A fitted model's guesses for real and hypothetical materials

[ML-r2SCAN+rVV10 with HSE06 band edges] TiN(001) on MgWO4(010) (wolframite structure): Schottky barrier Φn = 0.25 eV
[ML-r2SCAN+rVV10 with HSE06 band edges] silver(001) on a barium oxide (110) (rock salt structure) substrate: Schottky barrier Φn = 1.16 eV
[ML-r2SCAN+rVV10 with HSE06 band edges] titanium nitride (001) on a lanthanum oxybromide (001) (matlockite structure) substrate: Schottky barrier Φn = 0.48 eV
[ML-r2SCAN+rVV10 with HSE06 band edges] iridium(111) on an yttrium tantalate (010) (M′-fergusonite structure) substrate: Schottky barrier Φn = 1.60 eV
[ML-r2SCAN+rVV10 with HSE06 band edges] iridium(111) on an indium oxide (110) (bixbyite structure) substrate: Schottky barrier Φn = 0.13 eV
[ML-r2SCAN+rVV10 with HSE06 band edges] tungsten(110) on a silicon carbide (101̄0) (4H structure) substrate: Schottky barrier Φn = 1.54 eV
[ML-r2SCAN+rVV10 with HSE06 band edges] Cr(110) on LiF(110) (rock salt structure): Schottky barrier Φn = 5.23 eV
[ML-r2SCAN+rVV10 with HSE06 band edges] Cu(111) on CuAlO2(01−12) (delafossite structure): Schottky barrier Φn = 1.69 eV